Surrogate-model predictions

Within ML-r2SCAN+rVV10, NbIr (100) on MgB<sub>2</sub> (10-11) is found to have a work of separation of 4.11 J/m². LuRh<sub>2</sub> (111) on WSe<sub>2</sub> (0001) was studied in ML-r2SCAN+rVV10 (remark: this method failed a lab check: work of separation), where its work of separation equals 1.12 J/m². Within ML-r2SCAN+rVV10, Ir<sub>3</sub>Ge<sub>7</sub> (100) on orthorhombic BaTiO<sub>3</sub> (100) (remark: this method failed a lab check: work of separation) is found to have a work of separation of 1.06 J/m². RbGeI<sub>3</sub> (100) on TiPtGe (100) was studied in ML-r2SCAN+rVV10, where its work of separation equals 1.18 J/m². Within ML-r2SCAN+rVV10, V<sub>3</sub>Sn (100) on Cr<sub>3</sub>C<sub>2</sub> (100) is found to have a work of separation of 4.74 J/m². CoPt (101) on AgAuF<sub>4</sub> (112) was studied in ML-r2SCAN+rVV10 (remark: this method failed a lab check: work of separation), where its work of separation equals 1.2 J/m². Within ML-r2SCAN+rVV10, CuS (0001) on MgSiN<sub>2</sub> (100) (remark: this method failed a lab check: work of separation) is found to have a work of separation of 1.5 J/m². Within ML-r2SCAN+rVV10, LaMg (100) on TmTl (110) is found to have a work of separation of 1.73 J/m². Sr (0001) on TaNi<sub>3</sub> (010) was studied in ML-r2SCAN+rVV10, where its work of separation equals 2.58 J/m². Within ML-r2SCAN+rVV10, BiInO<sub>3</sub> (100) on CaPtO<sub>3</sub> (010) is found to have a work of separation of 1.55 J/m². Within ML-r2SCAN+rVV10, Pnma SrSnO3(001) on Fm-3m SrCl2(110) is found to have a work of separation of 0.69 J/m². Within ML-r2SCAN+rVV10, Sr<sub>3</sub>Sn<sub>2</sub>O<sub>7</sub> (100) on Cu<sub>2</sub>ZnSiTe<sub>4</sub> (001) is found to have a work of separation of 0.82 J/m². Within ML-r2SCAN+rVV10, BaCO<sub>3</sub> (001) on ZrS<sub>3</sub> (001) is found to have a work of separation of 0.3 J/m². W(110) on VN(110) (rock salt structure) was studied in ML-r2SCAN+rVV10 (remark: this method has passed no lab check, and failed one on pairs that react), where its work of separation equals 4.5 J/m². Within ML-r2SCAN+rVV10, AgMg (110) on top of ZrO2-terminated BaZrO<sub>3</sub> (001) (remark: this method failed a lab check: a work of adhesion's change between two substrates) is found to have a work of separation of 0.93 J/m². SnTe (100) on hexagonal CdS (11-20) was studied in ML-r2SCAN+rVV10, where its work of separation equals 0.37 J/m².